Surrogate-model predictions

monoclinic HfO2, complex of K replacing a Hf atom and a missing Hf atom by estimated HSE06 => energy gain upon K_Hf(-1) + v_Hf(0) → K_Hf–v_Hf(-1) 2.52 eV